W5Si3 deposited on GaAs(100) by ML-r²SCAN => interfacial energy γ 1.6 J m-2
cubic BaNbO3(100)/γ′-Cu3Al(021) interface by ML-r2SCAN+rVV10 (remark: this method failed a lab check) => ideal work of separation 1.7 J m-2
(301) Y2InGe2 surface (space group P4/mbm, tetragonal) by ML-r²SCAN => electron work function 3.7 eV
Na7Si2P3PdO16 (space group P-1, triclinic) by ML-r²SCAN => predicted electronic band gap 2.5 eV